According to ML-r2SCAN+rVV10, amorphous Si71Ge18Mg11 oxide (remark: a learned potential made the glass) has a formation energy per atom (E_form) of -2.72 eV per atom. At the ML-r2SCAN and r2SCAN+rVV10 level, LaY2SbTe6 (space group P-1, no. 2) shows an optical permittivity ε_opt of 10.5. At the ML-r2SCAN+rVV10 level, the Ca2Sn(001)/orthorhombic CaSnO3(010) interface (remark: this method failed a lab check) shows a work of separation of 2.40 J m-2. According to ML-r2SCAN, LiCaAg10 (space group Pmmm, no. 47) has a plasma frequency ωp of 6.45 eV. At the ML-r2SCAN+rVV10 with HSE06 band edges level, Fm-3m HfO2(110) on P-6m2 InSe(0001) shows a VBM of HfO2 relative to InSe of -0.74 eV. At the ML-r2SCAN level, Hf2Al2NiIr2Ru (space group P3m1) shows a plasma frequency ωp of 2.98 eV. According to ML-HSE06, CaB2C2 (space group I4/mcm) has an estimated electronic band gap of 0.92 eV. At the ML-HSE06 + SOC level, the Zn0.375Cd0.625Se–In0.625Ga0.375P heterointerface, coherently strained to (001)-oriented InP (remark: this method failed a lab check) shows a VBM of Zn0.375Cd0.625Se relative to In0.625Ga0.375P of -0.46 eV. According to ML-r2SCAN, Sr3Hg6Si4TeO20 (space group C2/m, no. 12) has a bulk modulus of 84 GPa. At the ML-r2SCAN+U level, Fe3Si3Se7O3 (space group P-1, no. 2) shows a ΔHf of -1.07 eV per atom. At the ML-r2SCAN level, B10H16CN3 (space group P21, no. 4) shows an estimated electronic band gap of 4.22 eV. According to ML-r2SCAN, Ba2SrIn3 (space group Cmmm, no. 65) has a ΔHf of -0.53 eV per atom. At the ML-r2SCAN+rVV10 level, the (3 3 1) facet of Cs7Y3Ga3I18Br (space group Fm-3m, no. 225) shows a valence band maximum below the vacuum level of 5.15 eV. At the ML-r2SCAN level, the F-terminated diamond(111)–ZrRu2 interface shows a specific interface energy γi of -3.67 J m-2. At the ML model of a dielectric-dependent hybrid + SOC level, PbZr0.75Ge0.25O3/BaSnO3 on Ba0.5Sr0.5HfO3(001) (remark: this method failed a lab check) shows a CBM of BaSnO3 relative to PbZr0.75Ge0.25O3 of -1.54 eV. At the ML-r2SCAN level, the (1 0 0) facet of orthorhombic inverse perovskite Ca3SiO (space group Pnma, no. 62) shows a valence band maximum below the vacuum level of 1.84 eV. According to ML-r2SCAN+rVV10, CaAu2F12 (space group P-4m2, no. 115) has an estimated electronic band gap of 2.21 eV. According to ML-r2SCAN+rVV10 with HSE06 band edges, Au(001) on Li2SiO3(100) (lithium metasilicate structure) has an n-type barrier height of 4.26 eV. At the ML-r2SCAN level, La7PrSi2Ge14Pt16 (space group Immm, no. 71) (remark: 4f levels left out) shows an estimated electronic band gap of 0.00 eV. At the ML-r2SCAN+rVV10 level, Rb2PdBr4 (rubidium tetrabromopalladate(II)) (space group P4/mmm, no. 123) shows a hole eff. mass of 5.1 mₑ. At the ML-r2SCAN+rVV10 level, Ba2CuHfSe5 (space group Cmc21, no. 36) shows a plasma frequency ωp of 1.54 eV. According to an ML model of a dielectric-dependent hybrid + SOC, β-Al1.5Lu0.5O3/β-AlGaO3 on β-Al0.5Ga1.5O3(010) (remark: this method failed a lab check) has a VBM of β-Al1.5Lu0.5O3 relative to β-AlGaO3 of 0.06 eV. According to ML-HSE06, the (010) surface of NiV2O6 (space group Pbcn) (from the bulk band edges) has a valence band maximum below the vacuum level of 8.96 eV. According to ML-HSE06 + SOC, the In0.25Ga0.75As0.1875Sb0.8125–AlAs0.5Sb0.5 heterointerface, coherently strained to (001)-oriented GaSb (remark: this method failed a lab check) has a VBM of In0.25Ga0.75As0.1875Sb0.8125 relative to AlAs0.5Sb0.5 of 0.55 eV.